Estimates for ideal, clean interfaces

When I41/amd Sn(101) on Fm-3m Pd(100) is calculated with ML-predicted r2SCAN+rVV10, the work of separation (WoS) is 3.5 J m⁻².
When the Na (100)/LiBr (110) interface is calculated with ML-predicted r2SCAN+rVV10 (remark: this method failed a lab check: work of separation), the work of separation (WoS) is 0.2 J m⁻².
When the ZrPtGe (100)/FePt (100) interface is calculated with ML-predicted r2SCAN+rVV10, the work of separation (WoS) is 4.6 J m⁻².
When the PtSn<sub>2</sub> (110)/NbSe<sub>2</sub> (0001) interface is calculated with ML-predicted r2SCAN+rVV10, the work of separation (WoS) is 0.7 J m⁻².
We ran ML-predicted r2SCAN+rVV10 on Im-3m Mo(110) on P63/mcm Ti5Si3(0001) and found that its work of separation (WoS) is 4.3 J m⁻².
We ran ML-predicted r2SCAN+rVV10 on Ccce AuSn4(010) on I4/mmm Na2HgO2(001) (remark: this method failed a lab check: work of separation) and found that its work of separation (WoS) is 0.5 J m⁻².
When the Nb<sub>4</sub>AlC<sub>3</sub> (0001)/Sc<sub>3</sub>InN (110) interface is calculated with ML-predicted r2SCAN+rVV10, the work of separation (WoS) is 2.2 J m⁻².
When the cubic SrZrO<sub>3</sub> (110)/SiO<sub>2</sub> (100) (P4<sub>1</sub>2<sub>1</sub>2) interface is calculated with ML-predicted r2SCAN+rVV10, the work of separation (WoS) is 2.7 J m⁻².
When the Mg<sub>3</sub>NF<sub>3</sub> (100)/tetragonal BaTiO<sub>3</sub> (100) interface is calculated with ML-predicted r2SCAN+rVV10, the work of separation (WoS) is 2.9 J m⁻².
When an Os (0001)/Si-ended La<sub>2</sub>SiO<sub>5</sub> (010) stack is calculated with ML-predicted r2SCAN+rVV10 (remark: this method failed a lab check: a work of adhesion's change between two substrates), the interfacial cleavage energy is 1.1 J m⁻².
When P-3m1 Ti2O(0001) on Pnna GeAsSe(001) is calculated with ML-predicted r2SCAN+rVV10 (remark: this method failed a lab check: work of separation), the work of separation (WoS) is 2.5 J m⁻².
We ran ML-predicted r2SCAN+rVV10 on Fm-3m ThN(100) on Pm-3m Sr3BiN(110) (remark: this method failed a lab check: work of separation) and found that its work of separation (WoS) is 0.6 J m⁻².
We ran ML-predicted r2SCAN+rVV10 on the LaPt<sub>2</sub> (111)/Ir (110) interface and found that its work of separation (WoS) is 4.3 J m⁻².
We ran ML-predicted r2SCAN+rVV10 on the TbHg (111)/Al (100) interface and found that its work of separation (WoS) is 2.2 J m⁻².
When the Ti<sub>2</sub>InN (0001)/SrAl<sub>4</sub>O<sub>7</sub> (100) interface is calculated with ML-predicted r2SCAN+rVV10 (remark: this method failed a lab check: work of separation), the work of separation (WoS) is 2 J m⁻².
We ran ML-predicted r2SCAN+rVV10 on the ScVO<sub>4</sub> (110)/ZnO (11-20) interface and found that its work of separation (WoS) is 0.7 J m⁻².